Rough figures, taken from calculations and perturbed at random

crystal & symmetry & system & theory & result \\
\hline
3C-SiC & - & B substituting for Si and the N-on-C substitution side by side & approximate HSE06 & binding energy (positive if they attract) (B_Si(-1) + N_C(+1) → B_Si–N_C(0)) 0.68 eV \\
wurtzite GaN & P63mc & nitrogen atom at an interstitial site & approximate HSE06 & thermodynamic charge transition level (0/-1) from the valence band 2.69 eV \\